Estimated by a model fitted to DFT

- hexagonal BaAg<sub>5</sub>(10-10) deposited on hexagonal NbSe<sub>2</sub>(0001): ML-estimated r2SCAN+rVV10 interfacial work of separation 1.6 J/m^2